Formula, Theory, Remark, Result
"P42/mnm ZnSb2O6(100) on Pna21 LiAl3O5(100), fit 2", ML-r²SCAN+rVV10, this method failed a lab check, work of separation 2.29 J/m²
Dy(10-10)/Bi2O2Te(103), ML-r²SCAN+rVV10 with HSE06 band edges, this method failed a lab check; 4f levels left out, electron barrier -0.48 eV